amorphous Sb96Al4 oxide was studied in ML-HSE06 hybrid DFT (remark: a learned potential made the glass), where its estimated gap with tail states equals 3.42 eV.
An iron substitutional on arsenic in Hg2SbAs2P (space group P21) was studied in an ML model of the study of a defect (r2SCAN, against HSE06's band edges) (remark: further charges may be stable), where its defect formation energy E_f (E_F at midgap, most favorable chemical potentials) equals 1.88 eV.
Within ML-HSE06 + spin-orbit coupling, the InxGa1−xAs (x = 0.4375)–Al0.5Ga0.5As0.5Sb0.5 heterointerface, pseudomorphic on AlAs0.75Sb0.25(001) (remark: this method failed a lab check) is found to have a valence band discontinuity ΔE_v (positive if higher in the first layer) of -0.21 eV.
Within ML-r2SCAN meta-GGA, In3Ac5O12 (space group I-43m) is found to have a rigidity modulus of 39.5 GPa.